Table 1. Selected properties of ZrCd2O4. ML-estimated bulk modulus B: 206 gigapascals
The room-temperature ML-estimated compression modulus of Ca4P2(S2O7)3 is 37 GPa.
Meanwhile, the ML-estimated bulk modulus of Na₂₄Ge₁₃₆ is 62 GPa.
Q: What is the ML-estimated bulk modulus of BiBr5O14?
A: 31.6 GPa.
The ML-estimated bulk modulus B associated with Ta₆Co₂Ni₁₂O₂₉ is 190 GPa.
The ML-estimated incompressibility of RbP₅ is generally given as 13 gigapascals.
CeSi₃ datasheet
ML-estimated modulus of compression (typ.): 90 GPa